GaNi<sub>2</sub>Ti<sub>2</sub>Sb (I-42d), interstitial hydrogen (H<sub>i</sub>); ML-DFT-HSE06 (remark: further charges may be stable); transition level below conduction band (+1/0): 0.00 eV